Machine-learning estimates, not calculations

| crystal | functional | remark | result |
|---|---|---|---|
| tetragonal Ni3P(110)/hexagonal PtSn(10-11) junction | ML-estimated r²SCAN+rVV10 | - | interface separation energy 2.52 J/m^2 |
| CsCl-type NdZn(111)/cubic InSb(111)B junction | ML-estimated r²SCAN+rVV10 | this method failed a lab check: work of separation | interface separation energy 2.03 J/m^2 |
| Pmn21 Cu3AsS4(010) on P-3m1 ZrS2(0001) | ML-estimated r²SCAN+rVV10 | - | interface separation energy 0.36 J/m^2 |
| C15 ScNi2(111)/rhombohedral Pt2Te3(0001) junction | ML-estimated r²SCAN+rVV10 | - | interface separation energy 1.96 J/m^2 |
| hexagonal Pt2B(0001)/orthorhombic TiGe2(010) junction | ML-estimated r²SCAN+rVV10 | - | interface separation energy 3.25 J/m^2 |
| tetragonal YSi2(001)/hexagonal Co(0001) junction | ML-estimated r²SCAN+rVV10 | - | interface separation energy 3.37 J/m^2 |
| fcc Ag(100)/B2 HoMg(100) junction | ML-estimated r²SCAN+rVV10 | - | interface separation energy 2.26 J/m^2 |
| D0a TaNi3(010)/cubic SrF2(111) junction | ML-estimated r²SCAN+rVV10 | this method failed a lab check: work of separation | interface separation energy 0.93 J/m^2 |
| P63/mmc Ru(0001) on Pm-3m ScPd3(110) | ML-estimated r²SCAN+rVV10 | - | interface separation energy 3.69 J/m^2 |
| orthorhombic CaAg(010)/tetragonal Ta2Ni(101) junction | ML-estimated r²SCAN+rVV10 | - | interface separation energy 2.34 J/m^2 |
| tetragonal Ti2N(111)/fcc Ag(100) junction | ML-estimated r²SCAN+rVV10 | - | interface separation energy 2.81 J/m^2 |
| C2/c Cu6Sn5(110) on Fm-3m Xe(100) | ML-estimated r²SCAN+rVV10 | this method failed a lab check: work of separation | interface separation energy 0.18 J/m^2 |
| SnSe(010) [Cmcm]/orthorhombic Sr3P4(100) junction | ML-estimated r²SCAN+rVV10 | - | interface separation energy 0.56 J/m^2 |
| P6/mmm TaB2(10-11) on Imm2 Cu2SnTe3(010) | ML-estimated r²SCAN+rVV10 | - | interface separation energy 1.3 J/m^2 |
| Tl(0001) on NbC(001) (rock salt structure) | ML-estimated r²SCAN+rVV10 | this method has passed no lab check, and failed one on pairs that react | work of interfacial separation per unit area 0.96 J/m^2 |
| monoclinic Nb2Se(100)/cementite-type Cr3C(010) junction | ML-estimated r²SCAN+rVV10 | - | interface separation energy 3.52 J/m^2 |